{"compound": "calcium titanium oxide (Ca₂Ti₇O₁₅)", "space_group": "P2₁/m, monoclinic", "method": "ML-r²SCAN+U", "estimated band gap [eV]": 0.52}
{"compound": "C2S", "space_group": "I4/mmm, tetragonal", "system": "point defect Br_O", "method": "ML-HSE06", "remark": "further charges may be stable", "ε(+/0) − Ev [eV]": 5.88}
{"compound": "cubic BaNbO₃ (100) on top of zinc-blende ZnTe (110)", "method": "ML-r²SCAN+rVV10", "remark": "this method failed a lab check", "work of separation [J m⁻²]": 0.64}
{"compound": "La on β-Ga2O3(001)", "method": "ML-r²SCAN with HSE06 band edges", "remark": "this method failed a lab check", "n-SBH [eV]": -0.12}
{"compound": "orthorhombic Sr₂SnS₄ (010) covered by monoclinic TiS₃ (001)", "method": "ML-r²SCAN+rVV10 with HSE06 band edges", "valence band offset (TiS₃ relative to Sr₂SnS₄) [eV]": -0.11}
{"compound": "calcium titanium vanadium selenide (Ca₂Ti₂VSe₈)", "space_group": "P3̄m1, trigonal", "method": "ML-HSE06", "estimated band gap [eV]": 0.00}
{"compound": "junction between AlₓGa₁₋ₓAs (x = 0.25) and In₀.₈₁₂₅Ga₀.₁₈₇₅As₀.₄₃₇₅P₀.₅₆₂₅, (001) orientation, at the in-plane lattice constant of In₀.₂₅Al₀.₇₅Sb", "method": "ML-HSE06 with spin–orbit coupling", "remark": "this method failed a lab check", "conduction band offset (In₀.₈₁₂₅Ga₀.₁₈₇₅As₀.₄₃₇₅P₀.₅₆₂₅ relative to Al₀.₂₅Ga₀.₇₅As) [eV]": -0.04}
{"compound": "Sb₄O₅F₂", "space_group": "P2₁/c, monoclinic", "method": "ML-HSE06", "estimated band gap [eV]": 3.98}
{"compound": "amorphous bismuth zinc oxide (Bi₀.₅₁Zn₀.₄₉O₁.₂₅₅)", "method": "ML-r²SCAN+rVV10", "remark": "a learned potential made the glass", "ρ [g/cm3]": 7.49}
{"compound": "thorium magnesium tantalum nitride (Th₂MgTa₄N₁₀)", "space_group": "P1̄, triclinic", "system": "(001)-oriented surface", "method": "ML-r²SCAN+rVV10", "E_vac − E_VBM [eV]": 5.00}
{"compound": "Hf3Ti3N5", "space_group": "C2/m", "system": "(131) surface", "method": "ML-r2SCAN", "work function φ [eV]": 2.60}
{"compound": "1L BiOCl on a Pt₃Sn (111) electrode", "method": "ML-r²SCAN+rVV10", "work of separation without relaxation [J m⁻²]": 0.34}